ML-r²SCAN predicts that CSiTa3 (Pnma) has a ρλ figure of merit along the worst transport axis of 26.0 ×10⁻¹⁶ Ω m².
ML-r²SCAN predicts that LiRhS2 (Fd-3m) has an A^U of 0.144.
ML-r²SCAN predicts that Hf4GaAl5 (P4/m) has an ε2 at 1 eV excluding the intraband (Drude) term of 33.0.
ML-r2SCAN+rVV10 gives P4_2/nmc Zn3P2(100) with a Fm-3m Au(110) overlayer a shortest interfacial contact distance of 2.37 Å.